Machine-learning estimates, not calculations

At the surrogate r2SCAN level, mobile interstitial Ru with charge +3 in Al2O3 (corundum) shows a kinetic barrier to long-range diffusion of 4.08 eV. At the surrogate HSE06 hybrid DFT level, the vanadium–vacancy pair moving on the Si sublattice in 3C-SiC in F-43m, #216 (q = +2) shows a migration barrier of 6.24 eV. At the ML-estimated r2SCAN level, vacancy-mediated Ti diffusion in ZnTe in F-43m (zinc-blende, on Zn's site, paired with a vacancy of Zn, charge -2) shows an energy barrier for diffusion (excluding formation) of 1.4 eV. At the surrogate r2SCAN level, diffusing S interstitials carrying total charge 0 in cuprite Cu2O shows a hopping barrier for long-range diffusion of 0.42 eV. At the surrogate r2SCAN level, diffusing Ge interstitials carrying total charge +4 in Sc2O3 (bixbyite) shows a long-range migration barrier of 1.99 eV. At the surrogate r2SCAN level, migration of interstitial Pd in CaF2 in Fm-3m (fluorite-type, charge +2) shows a migration enthalpy of 2.09 eV. According to ML-r2SCAN, As_Ti–V_Ti pair in TiC (rock-salt) has a kinetic barrier to long-range diffusion of 4.92 eV. At the ML-estimated r2SCAN level, Nb in interstitial configuration in charge state +3 in orthorhombic Si2N2O shows a migration energy of 1.13 eV. At the ML-predicted r2SCAN level, vacancy-mediated nitrogen diffusion in In2O3 in Ia-3 (bixbyite, on O's site, paired with a vacancy of O, charge -1) shows a diffusion barrier of 2.32 eV. At the ML-estimated r2SCAN level, Se_int, q = 0 in InP in F-43m (zinc-blende) shows a migration enthalpy of 0.89 eV. According to ML-HSE06, the interstitial As atom in the -1 charge state in SrTiO3 (tetragonal) has an energy barrier for diffusion (excluding formation) of 1.13 eV. According to ML-predicted r2SCAN, the Ge interstitial, q = +4 in BN in F-43m (zinc-blende) has a migration energy of 3.51 eV. At the ML-estimated r2SCAN level, Au_i in charge state +2 in ZrO2 (monoclinic) shows a rate-limiting migration barrier of 3.13 eV. According to ML-predicted r2SCAN, Sn_i in charge state 0 in ZrSiO4 in I41/amd (zircon-type) has a kinetic barrier to long-range diffusion of 0.4 eV. According to estimated HSE06, As on interstitial sites [+5] in La2O3 (hexagonal) has a migration barrier of 2.06 eV. According to ML-r2SCAN, Co_int, q = +1 in GaSb (zinc-blende) has a diffusion barrier of 0.45 eV. At the ML-predicted HSE06 level, the +1 state of substitutional N on the O sublattice diffusing with a O vacancy in polar orthorhombic HfO2 shows a migration energy of 1.3 eV. At the estimated r2SCAN level, P(i) in the +3 charge state in crystalline InGaZnO4, with Ga and Zn ordered in rows shows a migration barrier of 1.73 eV. According to ML-predicted HSE06, Ba on the Ga site paired with a Ga vacancy in the -4 charge state in GaN in P63mc (wurtzite) has a kinetic barrier to long-range diffusion of 2.65 eV. According to ML-predicted r2SCAN, Al interstitial, q = +3 in bulk 2H-MoS2 has a migration energy of 1.26 eV. According to ML-predicted HSE06, interstitially diffusing Ga in charge state +3 in LaAlO3 (rhombohedral) has a diffusion barrier of 0.88 eV. At the ML-r2SCAN level, the 0 state of S(N) diffusing via V(N) in Si3N4 in P63/m (β-phase) shows a migration enthalpy of 5.19 eV. At the ML-predicted r2SCAN level, N interstitial carrying total charge -3 in MgO (rock-salt) shows a migration barrier of 2.05 eV. At the surrogate r2SCAN level, the +3 state of the Cl_O-V_O pair in BeO (wurtzite) shows a migration barrier of 2.8 eV. According to ML-r2SCAN, interstitial Ga with charge +3 in zinc-blende AlAs has a diffusion barrier of 1.17 eV. At the surrogate r2SCAN level, the +3 state of Cr in interstitial configuration in Y3Al5O12 in Ia-3d (garnet) shows a migration barrier of 1.14 eV. At the ML-predicted r2SCAN level, As migration by the vacancy mechanism in Mo in Im-3m (bcc, on Mo's site, paired with a vacancy of Mo) shows a migration barrier of 1.54 eV. According to ML-estimated HSE06, substitutional Te on the As sublattice diffusing with a As vacancy carrying total charge 0 in GaAs in F-43m (zinc-blende) has a rate-limiting migration barrier of 2.98 eV. According to estimated r2SCAN, the F_Ta-V_Ta pair in TaN (WC-type) has a long-range migration barrier of 3.81 eV. According to surrogate r2SCAN, H_Si bound to a nearest-neighbour Si vacancy in TiSi2 (C54) has a migration barrier of 0.81 eV. According to ML-estimated r2SCAN, Cr interstitial in charge state 0 in Ga2O3 (β-phase) has a hopping barrier for long-range diffusion of 0.34 eV. At the ML-r2SCAN level, interstitial Cl in the +1 charge state in bixbyite Y2O3 shows an energy barrier for diffusion (excluding formation) of 1.64 eV.